- Sr4SiB2P6 [No. 58], boron antisite on the phosphorus site (B_{P}): ML-DD-RSH-CAM (remark: further charges may be stable) ε(+1/0) − Ev 0.4 eV
- amorphous Si58B42 oxynitride with 37% N: ML-r2SCAN with HSE06's shift (remark: a learned potential made the glass; this method failed a lab check) estimated Tauc gap 5.3 eV
- Fm-3m AgBr(110) on Pm-3m BaSnO3(110): ML-r2SCAN+rVV10 with HSE06 band edges valence band offset Ev(AgBr) − Ev(BaSnO3) 1.3 eV
- Mg3ZnPPd2 [No. 25], (201)-oriented surface: ML-r2SCAN work function Φ 3.9 eV
- 4H-SiC with an a-SiO2 overlayer: ML-r2SCAN with hybrid band edges (remark: a learned potential made the glass; this method failed a lab check) electron injection barrier 3.1 eV
- vanadium trichloride [No. 2]: ML-r2SCAN+U+rVV10 (remark: without LO-TO splitting) highest phonon wavenumber at q = 0 (without LO–TO splitting) 372 cm⁻¹
- Y0.5Bi0.5ScO3/SrSnO3 on LSAT(001): an ML model of a dielectric-dependent hybrid+SOC (remark: this method failed a lab check) valence band offset Ev(Y0.5Bi0.5ScO3) − Ev(SrSnO3) 1.9 eV
- RuSiO4 [Pmc21]: ML-r2SCAN total (electronic + ionic) dielectric constant 11
- Cs4YNp3S8 [No. 166]: ML-r2SCAN+rVV10 CBM effective mass 0.4 m₀
- Pd2Ti2Sn7 [No. 65]: ML-r2SCAN estimated energy band gap 0.0 eV
- TlCd(NO2)3 [No. 146], bromine at the oxygen position (Br_{O}): ML-r2SCAN with HSE06 band edges (remark: further charges may be stable) ε(+1/0) − Ev 1.2 eV
- Cu2InGaS4 [I-4]: ML-HSE06 estimated energy band gap 1.7 eV
- BaWTeO5Cl2 [No. 14], oxygen antisite on the chlorine site (O_{Cl}): ML-r2SCAN with HSE06 band edges (remark: further charges may be stable) acceptor ionization energy (0/-1) 1.4 eV
- TmHfN2 [No. 166], neutral nitrogen monovacancy (V_{N}), N-rich limit: ML-r2SCAN formation energy 4.5 eV
- BeMoS2 [No. 187], neutral sulfur monovacancy (V_{S}), S-rich limit: ML-r2SCAN+rVV10 formation energy 3.5 eV
- crystalline TaZrN2 on top of a-HfO2: ML-r2SCAN (remark: a learned potential made the glass; this method failed a lab check) WF_eff 4.3 eV